The following values are all machine-learning estimates of the named functional's results, rather than calculations or measurements. Some random noise has been added.

We report the estimated HSE06 binding energy (neutral pair relative to its separate neutral parts, positive if bound) for substitutional bismuth on the Mo site paired with platinum occupying one Mo site at nearest-neighbour distance in monolayer MoSe$_{2}$ as 0.91 eV.
If you need the relaxed work of adhesion for the interface between Tl(0001) and delafossite-type PtCoO$_{2}$(11-20) containing 1 ML of sulfur (remark: not checked against measurements), estimated r2SCAN gives about 0.86 J/m².
Here the association energy (> 0 is attractive) for neutral defects for a pair made of vanadium at an interstitial site and Cr at an interstitial site in alpha-gallium(III) nitride is given by estimated HSE06 as 2.5 eV.
Turning to an interstitial lithium atom where a-Lu$_{0.8}$Ti$_{0.2}$O$_{1.6}$ meets Si(001) (remark: an idealized interface; a learned potential made the glass), the estimated r2SCAN segregation energy (final minus initial energy as the dopant leaves the semiconductor interior for the best interface site) amounts to about -1.5 eV.
[estimated HSE06] The Eb for neutral pair from neutral constituents (positive = bound) for interstitial Mn neighboring interstitial Co (Mnᵢ–Coᵢ) in cubic cadmium telluride is 2.78 eV.
What does estimated r2SCAN give for the bulk-to-interface transfer energy (dopant energy at the best interface site minus that in the semiconductor) of the MoNi$_{4}$ (relaxed from COD 1523776)/Si(111) interface with the manganese interstitial (remark: an idealized interface)? -2.0 eV.
Within estimated HSE06, the pairing energy (neutral defects, energy released on pairing) for the ruthenium–molybdenum complex (Ru_{i}–Mo_{i}) in sinoite (Si2N2O) comes to 2.75 eV.
The short answer is that the estimated r2SCAN interface segregation energy (referenced to the dopant inside the semiconductor, negative if the best interface site attracts it) for interstitial boron at the boundary between Si(111) and a film of VGe$_{2}$ (remark: an idealized interface) is about -3.6 eV.
